Estimates, from a fitted model

# ML-estimated refractive index; ML-estimated room-temperature thermal conductivity [W/(cm K)]
Sr0.9Ca0.1CuS2 is 2.67 0.012
AsH4I is 1.92 0.021
La4P4Br5 is 2.66 0.011
RbHoF4 is 1.44 0.022
Rb2NaInCl6 is 1.61 0.009
Na5BrO6 is 1.64 0.025
NaGaCuF6 is 1.42 0.028
AgC1.5Si3.5O3N3H5Cl is 1.67 0.018